# Predictions of a model fitted to DFT for known or invented materials (not simulated directly)

* CdSiTe4Zn2 (I-42m), neutral missing Te atom, Te-rich: ML-r2SCAN+rVV10 formation energy E_f 2.66 eV